ML-r2SCAN+rVV10 gives Sn5SbTe4 (I4/mmm) a CIELAB lightness L* of 89.

ML-DFT-r2SCAN gives NdZnNb (P63/mmc) a CIELAB lightness L* of 82.